crystal & method & remark & work of separation W_sep [J m-2] \\
\hline
Lu2O3(100)/CdGeAs2(100) & ML-r2SCAN+rVV10 & this method failed a lab check & 1.28 \\